Values estimated by a neural network:

| crystal | space group | method | lattice vibrational free energy at 298 K [meV per atom] |
|---|---|---|---|
| zirconium aluminum silicide (Zr2Al3Si2) | C2/m | ML-DFT (r2SCAN) | 12 |